Estimated by a model fitted to DFT

cubic lanthanum (111)/titanium dioxide (110) [P42/mnm] | estimated r2SCAN+rVV10 (remark: this method failed a lab check: work of separation) | work of separation W_sep: 2.67 J m⁻²
orthorhombic Nb2B3 (111)/orthorhombic TaNi3 (010) | estimated r2SCAN+rVV10 | work of separation W_sep: 4.48 J m⁻²
cubic gold (111)/rhombohedral KPrS2 (0001) | estimated r2SCAN+rVV10 (remark: this method failed a lab check: work of separation) | work of separation W_sep: 0.44 J m⁻²
P-62m CaP(10-10) on Fd-3m Ge(100) | estimated r2SCAN+rVV10 | work of separation W_sep: 1.62 J m⁻²
Cmcm CsCuO(110) on R-3 CaPdF6(01-12) | estimated r2SCAN+rVV10 | work of separation W_sep: 1.15 J m⁻²
P63/mmc Nb2AlC(0001) on Fd-3m LaRu2(100) | estimated r2SCAN+rVV10 | work of separation W_sep: 4.19 J m⁻²
Pm-3m ThTe(110) on I41/amd YSi2(103) | estimated r2SCAN+rVV10 | work of separation W_sep: 1.46 J m⁻²
Pmc21 InGaN2(010) [wurtzite (10-10)] on P42/mnm TiO2(100) | estimated r2SCAN+rVV10 | work of separation W_sep: 1.35 J m⁻²
hexagonal hafnium (10-10)/orthorhombic zinc chloride (100) | estimated r2SCAN+rVV10 (remark: this method failed a lab check: work of separation) | work of separation W_sep: 2.05 J m⁻²
trigonal calcium iodide (0001)/cubic K3OI (100) | estimated r2SCAN+rVV10 | work of separation W_sep: 0.26 J m⁻²
P6/mmm CoSn(0001) on P63/mmc Mg(10-10) | estimated r2SCAN+rVV10 | work of separation W_sep: 2.44 J m⁻²
cubic HfMo2 (100)/tetragonal copper cadmium tin sulfide (001) | estimated r2SCAN+rVV10 (remark: this method failed a lab check: work of separation) | work of separation W_sep: 3.65 J m⁻²
Pm-3m NbRh3(111) on P63/mmc Dy(0001) | estimated r2SCAN+rVV10 | work of separation W_sep: 3.89 J m⁻²
P6/mmm YSi2(10-10) on Fd-3m MgAl2O4(110) | estimated r2SCAN+rVV10 (remark: this method failed a lab check: work of separation) | work of separation W_sep: 0.96 J m⁻²
orthorhombic copper diselenide (010)/cubic niobium-germanium (100) | estimated r2SCAN+rVV10 | work of separation W_sep: 3.19 J m⁻²
tetragonal molybdenum dioxide (001)/tetragonal K2HgO2 (001) | estimated r2SCAN+rVV10 (remark: this method failed a lab check: work of separation) | work of separation W_sep: 0.79 J m⁻²
palladium (001)/N-terminated tantalum nitride (11−21) (ε-TaN structure) interface | estimated r2SCAN+rVV10 (remark: this method has passed no lab check, and failed one on pairs that react) | work of separation W_sep: 3.31 J m⁻²
orthorhombic nickel monoboride (010)/tetragonal Pd4Se (110) | estimated r2SCAN+rVV10 | work of separation W_sep: 3.49 J m⁻²
cubic FeNi3 (110)/tetragonal pentaniobium trisilicide (110) | estimated r2SCAN+rVV10 | work of separation W_sep: 4.34 J m⁻²
tetragonal niobium arsenide (001)/trigonal cadmium metaarsenate (10-12) | estimated r2SCAN+rVV10 (remark: this method failed a lab check: work of separation) | work of separation W_sep: 3.27 J m⁻²
Pm-3m ThRh3(100) on I-4 ZnIn2Se4(100) | estimated r2SCAN+rVV10 (remark: this method failed a lab check: work of separation) | work of separation W_sep: 2.6 J m⁻²
I41/amd WB(001) on P4/nmm ZrSiS(001) | estimated r2SCAN+rVV10 | work of separation W_sep: 0.96 J m⁻²
cubic silver (100)/monoclinic bismuth vanadate (010) | estimated r2SCAN+rVV10 (remark: this method failed a lab check: work of separation) | work of separation W_sep: 0.85 J m⁻²
hexagonal tantalum diboride (10-11)/cubic barium fluoride (110) | estimated r2SCAN+rVV10 (remark: this method failed a lab check: work of separation) | work of separation W_sep: 0.87 J m⁻²